Machine-learning estimates, not calculations

* Cr3Si(111) (Pm-3n)/Re(0001) (P63/mmc) interface: ML-r²SCAN+rVV10 W_sep 5.3 J/m^2
* P4132 Nb3Al2C(110) on Pm-3m ScRh3(110): ML-r²SCAN+rVV10 W_sep 5.4 J/m^2
* SiC(110) (F-43m)/Cs2TeCl6(110) (Fm-3m) interface: ML-r²SCAN+rVV10 W_sep 0.7 J/m^2
* P6/mmm ThIr5(0001) on Pnma Fe3C(010): ML-r²SCAN+rVV10 W_sep 5.9 J/m^2
* Bi(0001) (R-3m)/CuAlSe2(110) (I-42d) interface: ML-r²SCAN+rVV10 (remark: this method failed a lab check: work of separation) W_sep 0.4 J/m^2
* Ir3Ge7(110) (Im-3m)/NbO(110) (Pm-3m) interface: ML-r²SCAN+rVV10 W_sep 2.3 J/m^2
* Ni(001) in contact with YAlO3(100): ML-r²SCAN+rVV10 (remark: this method failed a lab check: a work of adhesion's change between two substrates) W_sep 1.8 J/m^2
* Pm-3m TmIn3(110) on Fm-3m MgS(100): ML-r²SCAN+rVV10 (remark: this method failed a lab check: work of separation) W_sep 0.7 J/m^2
* YbSi2(11-20) (P6/mmm)/Hf2Te(100) (C2/m) interface: ML-r²SCAN+rVV10 W_sep 1.6 J/m^2
* Pm-3n V3Ge(100) on Fm-3m PrH2(110): ML-r²SCAN+rVV10 W_sep 2.1 J/m^2
* Pb(001) on VN(001) (rock salt structure): ML-r²SCAN+rVV10 (remark: this method has passed no lab check, and failed one on pairs that react) W_sep 0.8 J/m^2
* Zr(0001) in contact with PtSi(011): ML-r²SCAN+rVV10 (remark: this method has passed no lab check, and failed one on pairs that react) W_sep 4.1 J/m^2
* Sc5Si3(10-10) (P63/mcm)/BaCl2(100) (Pnma) interface: ML-r²SCAN+rVV10 (remark: this method failed a lab check: work of separation) W_sep 0.9 J/m^2
* P63/mmc NiSb(10-10) on R-3m RbTmS2(0001): ML-r²SCAN+rVV10 (remark: this method failed a lab check: work of separation) W_sep 0.3 J/m^2
* Co(111) (Fm-3m)/BaNb4O6(001) (P4/mmm) interface: ML-r²SCAN+rVV10 W_sep 1.8 J/m^2
* Fddd Sc2Te3(001) on P-43m Cu3TaTe4(110): ML-r²SCAN+rVV10 W_sep 0.7 J/m^2
* P-4m2 HgCdTe2(100) [zincblende (110)] on I41/amd HfSiO4(101): ML-r²SCAN+rVV10 W_sep 0.5 J/m^2
* R-3m CuFeO2(01-12) on P63/mmc MoSe2(0001): ML-r²SCAN+rVV10 W_sep 0.5 J/m^2
* Ru5Si3(010) (Pbam)/Os(10-11) (P63/mmc) interface: ML-r²SCAN+rVV10 W_sep 5.2 J/m^2
* P4/mmm MnAl(001) on P-3m1 TiTe2(0001): ML-r²SCAN+rVV10 W_sep 1.4 J/m^2
* Cd(0001) in contact with KBr(001): ML-r²SCAN+rVV10 (remark: this method failed a lab check: a work of adhesion's change between two substrates) W_sep 0.3 J/m^2
* Fm-3m YH2(110) on Pm-3m NdHg(100): ML-r²SCAN+rVV10 W_sep 1.9 J/m^2
* Fm-3m PbF2(111) on P63/mmc MoTe2(0001): ML-r²SCAN+rVV10 W_sep 0.3 J/m^2
* In(101) (I4/mmm)/LaTe(100) (Fm-3m) interface: ML-r²SCAN+rVV10 W_sep 1.2 J/m^2
* Ba2TiSi2O8(100) (P4bm)/ZnTiO3(0001) (R-3) interface: ML-r²SCAN+rVV10 W_sep 1 J/m^2
* P42/n Zr3Si(100) on Cm InGa3N4(010) [wurtzite (11-20)]: ML-r²SCAN+rVV10 (remark: this method failed a lab check: work of separation) W_sep 3.5 J/m^2
* I4/mmm In(110) on Pm-3m LaCd(100): ML-r²SCAN+rVV10 W_sep 2 J/m^2
* CaO(100) (Fm-3m)/AlGaN2(100) (Pmc21) [wurtzite (11-20)] interface: ML-r²SCAN+rVV10 W_sep 1.1 J/m^2
* Hf(0001) (P63/mmc)/MgSiAs2(110) (I-42d) interface: ML-r²SCAN+rVV10 (remark: this method failed a lab check: work of separation) W_sep 2.6 J/m^2
* LaS(100) (Fm-3m)/NbP(001) (I41md) interface: ML-r²SCAN+rVV10 W_sep 2.2 J/m^2
* NiSb2(010) (Pnnm)/RbTbSe2(10-14) (R-3m) interface: ML-r²SCAN+rVV10 (remark: this method failed a lab check: work of separation) W_sep 0.4 J/m^2
* Fm-3m Ac(100) on P63/mmc Ti2GaN(0001): ML-r²SCAN+rVV10 W_sep 2.5 J/m^2